Estimates for ideal, clean interfaces

Crystal; Functional; Remark; Ideal work of separation (W_sep) [J/m^2]
VB2(10-12) [P6/mmm]/CdS(100) [F-43m] interface; ML-r2SCAN+rVV10; this method failed a lab check: work of separation; 2.6
Pr2O2S(0001) [P-3m1]/Si(110) [Fd-3m] interface; ML-r2SCAN+rVV10; -; 1.2
KAlF4(001) [P4/mbm]/Rb2CaH4(001) [I4/mmm] interface; ML-r2SCAN+rVV10; -; 0.3
Pm-3m YbHg(111) on Fd-3m TiW(110) [bcc (110)]; ML-r2SCAN+rVV10; -; 2.4